Pd3As2 [I4/mmm] by ML-DFT (r2SCAN) -> ratio of absorption cross-section to particle volume for a small sphere suspended in water at wavelengths of 700 to 1350 nm 3.80 μm²/μm³
TbNi2Al3 [P6/mmm] by ML-DFT (r2SCAN) -> ratio of absorption cross-section to particle volume for a small sphere suspended in water at wavelengths of 700 to 1350 nm 7.42 μm²/μm³
La4NiGa2 [R-3m] by ML-DFT (r2SCAN) -> ratio of absorption cross-section to particle volume for a small sphere suspended in water at wavelengths of 700 to 1350 nm 5.43 μm²/μm³
Zn2Cd4Cu3Bi3O18 [P-3m1] by ML-DFT (r2SCAN) -> ratio of absorption cross-section to particle volume for a small sphere suspended in water at wavelengths of 700 to 1350 nm 7.53 μm²/μm³